| Formula | Space group | Functional | Estimated E_gap [eV] |
|---|---|---|---|
| monoclinic ordered Na0.5Li0.5SnN | #6 | ML-r2SCAN+rVV10 | 1.37 |